Surrogate-model predictions

Task: estimate the ML-r2SCAN+rVV10 result for P63/mmc Ti(10-10) on P-6m2 LiPd(10-11).
Answer: interface separation energy 3.2 J/m^2

Q: What does ML-r2SCAN+rVV10 give for a Fm3̄m Ir (110)/R3̄m KPrO₂ (101̄4) junction (remark: this method failed a lab check: work of separation)?
A: The interface separation energy is 1.5 J/m^2.

Q: What does ML-r2SCAN+rVV10 give for P63/mmc Ti2InN(0001) on Pnma Pd3B(010)?
A: The interface separation energy is 4.4 J/m^2.

Q: What does ML-r2SCAN+rVV10 give for Pnnm Pd2B(110) on Fd-3m ScNi2(110)?
A: The interface separation energy is 3.8 J/m^2.

Q: What does ML-r2SCAN+rVV10 give for a Pm3̄m Cu₃Au (111)/C2/m ZnV₂O₆ (001) junction (remark: this method failed a lab check: work of separation)?
A: The interface separation energy is 0.9 J/m^2.

Q: What does ML-r2SCAN+rVV10 give for a Fm3̄m Pd (100)/Cmc2₁ Cs₂Se₃ (110) junction (remark: this method failed a lab check: work of separation)?
A: The interface separation energy is 1.4 J/m^2.

Task: estimate the ML-r2SCAN+rVV10 result for Sr(111) on ZrO2(−111) (baddeleyite structure) (remark: this method failed a lab check: a work of adhesion's change between two substrates).
Answer: work of interfacial separation per unit area 1 J/m^2

Task: estimate the ML-r2SCAN+rVV10 result for Pnma PtGe(011) on Fm-3m Pt(100).
Answer: interface separation energy 3.5 J/m^2

Q: What does ML-r2SCAN+rVV10 give for an I4/mcm Zr₂Ni (211)/P6/mmm CoSn (101̄0) junction?
A: The interface separation energy is 3.7 J/m^2.

Q: What does ML-r2SCAN+rVV10 give for a Fm3̄m ScSe (100)/P4₃2₁2 SiO₂ (001) junction (remark: this method failed a lab check: work of separation)?
A: The interface separation energy is 2.4 J/m^2.

Q: What does ML-r2SCAN+rVV10 give for Fm-3m Rh(111) on Fd-3m Si(100) (remark: this method failed a lab check: work of separation)?
A: The interface separation energy is 4 J/m^2.

Task: estimate the ML-r2SCAN+rVV10 result for P63/mmc AlTi4N3(0001) on Fm-3m Rh2P(100).
Answer: interface separation energy 6.1 J/m^2

Q: What does ML-r2SCAN+rVV10 give for an I4/mmm In (001)/Pm3̄m RbCaF₃ (100) junction (remark: this method failed a lab check: work of separation)?
A: The interface separation energy is 0.3 J/m^2.

Task: estimate the ML-r2SCAN+rVV10 result for P-421c Pd4Se(001) on Fd-3m Ca2Ta2O7(100) (remark: this method failed a lab check: work of separation).
Answer: interface separation energy 1.2 J/m^2

Q: What does ML-r2SCAN+rVV10 give for Pt3Sn(111) on W-ended WC(0001) (tungsten carbide structure) (remark: this method has passed no lab check, and failed one on pairs that react)?
A: The work of interfacial separation per unit area is 4.8 J/m^2.

Task: estimate the ML-r2SCAN+rVV10 result for a R3̄m RbLuS₂ (0001)/Fm3̄m CaO (100) junction.
Answer: interface separation energy 0.2 J/m^2

Task: estimate the ML-r2SCAN+rVV10 result for Fm-3m Pt(110) on Fm-3m VN(100).
Answer: interface separation energy 2.7 J/m^2

Q: What does ML-r2SCAN+rVV10 give for a P6₃mc CdSe (101̄0)/Fm3̄m CaTe (100) junction?
A: The interface separation energy is 0.4 J/m^2.

Task: estimate the ML-r2SCAN+rVV10 result for the Au (001)–TiN (110) (rock salt type) interface (remark: this method has passed no lab check, and failed one on pairs that react).
Answer: work of interfacial separation per unit area 2.3 J/m^2

Task: estimate the ML-r2SCAN+rVV10 result for Fm-3m Cu(100) on Pm-3m HfRu(100).
Answer: interface separation energy 3.6 J/m^2

Task: estimate the ML-r2SCAN+rVV10 result for R-3m MoB2(10-14) on P6/mmm YSi2(10-10).
Answer: interface separation energy 2.4 J/m^2

Task: estimate the ML-r2SCAN+rVV10 result for a Fm3̄m PaN (111)/R3̄m PtTe (0001) junction.
Answer: interface separation energy 2.2 J/m^2

Q: What does ML-r2SCAN+rVV10 give for a P6₃/mmc Cd (0001)/P6/mmm ScB₂ (112̄0) junction?
A: The interface separation energy is 1.8 J/m^2.

Task: estimate the ML-r2SCAN+rVV10 result for a R3̄c RhF₃ (0001)/Pnnm CaBr₂ (110) junction.
Answer: interface separation energy 1.8 J/m^2